Values estimated by a neural network for real and hypothetical materials (not simulated directly)

[ML-r2SCAN] orthorhombic NaTlZnGeTe4 (No. 23), (110) slab: valence band maximum below the vacuum level = 4.61 eV
[ML-r2SCAN+rVV10] hexagonal Co (0001)/rhombohedral Ba2NF (10-14) interface (remark: this method failed a lab check): work of separation per unit area = 1.41 J m-2
[ML-r2SCAN] ThF2S (Pmmn): isotropic average of the lattice thermal conductivity tensor at 300 K without isotopic disorder (phonon Boltzmann equation, r2SCAN meta-GGA) = 4.5 W/mK
[ML-r2SCAN+U] monoclinic Ag4Mn2F9 (No. 15): heat of formation = -1.98 eV atom⁻¹
[ML-r2SCAN] rhombohedral Mg4In2Ag9Rh3 (No. 146): bulk elastic modulus = 102 GPa
[ML-r2SCAN] rhombohedral Ta6N (No. 166) (remark: without LO-TO splitting): highest optical phonon frequency at Γ = 581 cm-1
[an ML model of the study of adsorption in HSE06 (starting from r2SCAN's structures)] cubic Ca3In (No. 221), (111) slab: H adsorption energy (HSE06) = -0.87 eV
[ML-r2SCAN] interface between VSi2 and InGaAs2 (110): interface energy = 1.62 J m-2
[ML-r2SCAN+rVV10] a-B0.8K0.2Ox (remark: a learned potential made the glass): dens. = 2.10 g/cc
[ML-r2SCAN] trigonal Ba2Sm4H13 (No. 156), (11-20) slab: E_surf = 0.79 J m-2
[ML-r2SCAN] SrCu2GeF8 (P212121): predicted band gap Eg = 1.11 eV
[ML-r2SCAN] hexagonal Fe6Al2Cu (No. 189), (10-10) slab: E_vac − EF = 4.53 eV